{"compound": "amorphous P68Fe24Y8 oxynitride with 15% N", "method": "ML-r²SCAN+rVV10", "remark": "a learned potential made the glass", "modulus of elasticity [GPa]": 74}
{"compound": "amorphous Al0.89Ba0.11O0.649N0.531", "method": "ML-r²SCAN+rVV10", "remark": "a learned potential made the glass", "modulus of elasticity [GPa]": 153}
{"compound": "amorphous Fe55Mo17Ti12B16", "method": "ML-r2SCAN meta-GGA", "remark": "a learned potential made the glass; the modulus is about 15% above a fully relaxed glass's", "modulus of elasticity [GPa]": 156}
{"compound": "amorphous (Ta2O5)0.481(ZrO2)0.43(TiO2)0.089", "method": "ML-r²SCAN+rVV10", "remark": "a learned potential made the glass", "modulus of elasticity [GPa]": 103}
{"compound": "amorphous Co70Nb18Fe12", "method": "ML-r2SCAN meta-GGA", "remark": "a learned potential made the glass; the modulus is about 15% above a fully relaxed glass's", "modulus of elasticity [GPa]": 159}
{"compound": "amorphous (Bi2O3)0.739(TiO2)0.261", "method": "ML-r²SCAN+rVV10", "remark": "a learned potential made the glass", "modulus of elasticity [GPa]": 48}
{"compound": "amorphous Si46H54 at 2.322 g/cm³", "method": "ML-r²SCAN+rVV10", "remark": "a learned potential made the glass", "modulus of elasticity [GPa]": 103}
{"compound": "amorphous Zr32Se34S34", "method": "ML-r²SCAN+rVV10", "remark": "a learned potential made the glass", "modulus of elasticity [GPa]": 49}
{"compound": "amorphous Hf0.53Si0.24Ba0.16La0.07O0.865N0.627", "method": "ML-r²SCAN+rVV10", "remark": "a learned potential made the glass", "modulus of elasticity [GPa]": 107}
{"compound": "amorphous Nb57Ta43 oxide", "method": "ML-r²SCAN+rVV10", "remark": "a learned potential made the glass", "modulus of elasticity [GPa]": 74}
{"compound": "amorphous (Al2O3)0.429(SiO2)0.346(B2O3)0.075(SrO)0.15", "method": "ML-r²SCAN+rVV10", "remark": "a learned potential made the glass", "modulus of elasticity [GPa]": 92}
{"compound": "amorphous Co77Zr13B10", "method": "ML-r2SCAN meta-GGA", "remark": "a learned potential made the glass; the modulus is about 15% above a fully relaxed glass's", "modulus of elasticity [GPa]": 146}
{"compound": "amorphous Sb28Se35S37", "method": "ML-r²SCAN+rVV10", "remark": "a learned potential made the glass", "modulus of elasticity [GPa]": 18}
{"compound": "amorphous (Al2O3)0.7(Sc2O3)0.3", "method": "ML-r²SCAN+rVV10", "remark": "a learned potential made the glass", "modulus of elasticity [GPa]": 145}
{"compound": "amorphous Si90C3N4H3 (at.%, ρ = 2.348 g/cm³)", "method": "ML-r²SCAN+rVV10", "remark": "a learned potential made the glass", "modulus of elasticity [GPa]": 119}
{"compound": "amorphous Al31C55H14 (ρ = 2.361 g/cm³)", "method": "ML-r²SCAN+rVV10", "remark": "a learned potential made the glass", "modulus of elasticity [GPa]": 199}
{"compound": "amorphous Fe79Al6Nb11Co4", "method": "ML-r2SCAN meta-GGA", "remark": "a learned potential made the glass; the modulus is about 15% above a fully relaxed glass's", "modulus of elasticity [GPa]": 142}
{"compound": "amorphous Al43La32Y25 oxide", "method": "ML-r²SCAN+rVV10", "remark": "a learned potential made the glass", "modulus of elasticity [GPa]": 101}
{"compound": "amorphous Te70Co30 oxide", "method": "ML-r²SCAN+rVV10", "remark": "a learned potential made the glass", "modulus of elasticity [GPa]": 49}
{"compound": "amorphous Co49Zr39P12", "method": "ML-r2SCAN meta-GGA", "remark": "a learned potential made the glass; the modulus is about 15% above a fully relaxed glass's", "modulus of elasticity [GPa]": 124}
{"compound": "amorphous As30Se35In28Ta7", "method": "ML-r²SCAN+rVV10", "remark": "a learned potential made the glass", "modulus of elasticity [GPa]": 37}
{"compound": "amorphous Fe48Ni17Ta17P18", "method": "ML-r2SCAN meta-GGA", "remark": "a learned potential made the glass; the modulus is about 15% above a fully relaxed glass's", "modulus of elasticity [GPa]": 151}
{"compound": "amorphous Si0.6La0.29Y0.11O1.423N0.251", "method": "ML-r²SCAN+rVV10", "remark": "a learned potential made the glass", "modulus of elasticity [GPa]": 89}
{"compound": "amorphous Ga9Sb19S72", "method": "ML-r²SCAN+rVV10", "remark": "a learned potential made the glass", "modulus of elasticity [GPa]": 20}